tetragonal LiMg2AlS4 (I-4, no. 82) by ML-DFT (r2SCAN) → r²SCAN energy gap without spin-orbit interaction 4.21 eV
cubic ordered Cs0.4K0.6NF6 (F-43m, no. 216) by ML-DFT (r2SCAN) → r²SCAN energy gap without spin-orbit interaction 2.97 eV
C11H11BF2O3Se (P-1) by ML-DFT (r2SCAN) → r²SCAN energy gap without spin-orbit interaction 3.07 eV
tetragonal CaAl2H8 (P4_1, no. 76) by ML-DFT (r2SCAN) → r²SCAN energy gap without spin-orbit interaction 4.10 eV
Na3AgBe2F8 (P21/c) by ML-DFT (r2SCAN) → r²SCAN energy gap without spin-orbit interaction 3.80 eV
monoclinic In2Te2Se (Cc, no. 9) by ML-DFT (r2SCAN) → r²SCAN energy gap without spin-orbit interaction 1.21 eV
FrLiF2 (C2/c) by ML-DFT (r2SCAN) → r²SCAN energy gap without spin-orbit interaction 6.58 eV
monoclinic Y5As2O10Cl (C2/m, no. 12) by ML-DFT (r2SCAN) → r²SCAN energy gap without spin-orbit interaction 3.75 eV
Ba3Ti3Si3Ir2S12 (Cc) by ML-DFT (r2SCAN) → r²SCAN energy gap without spin-orbit interaction 1.15 eV
monoclinic K3PoCl7 (Cm, no. 8) by ML-DFT (r2SCAN) → r²SCAN energy gap without spin-orbit interaction 3.55 eV
triclinic CdC2O4·3H2O (P-1, no. 2) by ML-DFT (r2SCAN) → r²SCAN energy gap without spin-orbit interaction 4.14 eV
triclinic Ti3Bi2(PO4)6 (P1, no. 1) by ML-DFT (r2SCAN) → r²SCAN energy gap without spin-orbit interaction 3.11 eV
tetragonal CaMg3GeN4 (I4_1/a, no. 88) by ML-DFT (r2SCAN) → r²SCAN energy gap without spin-orbit interaction 2.69 eV
Hg2Bi2Zn8O13 (Cm) by ML-DFT (r2SCAN) → r²SCAN energy gap without spin-orbit interaction 1.15 eV
monoclinic NaYP4O12 (P2_1/c, no. 14) by ML-DFT (r2SCAN) → r²SCAN energy gap without spin-orbit interaction 6.59 eV
KIn2TlBr4 (P2/m) by ML-DFT (r2SCAN) → r²SCAN energy gap without spin-orbit interaction 1.91 eV